Estimates, from a fitted model

Columns: ML-estimated optical refractive index; ML-estimated modulus of rigidity [gigapascals]
K9Li3Ca2Fe3Cl22 | 1.62 11.5
NiZr₀.₂₇Ti₀.₇₃Co₀.₀₀₉O₃ | 2.36 84
Eu2ZnO4 | 2.09 54
Li3VS4 | 2.20 9.7
BaNaF3 | 1.46 30.8
As1 C1 Cu3 O7 Se1 | 2.00 18.0
B1 Cs1 O8 S2 | 1.52 14.7
Na₃MgC₂Br₀.₁Cl₀.₉O₆ | 1.51 22.8